Within ML-r2SCAN+rVV10, Rb₂BiInCl₆ (R3) is found to have a me* of 0.83 mₑ.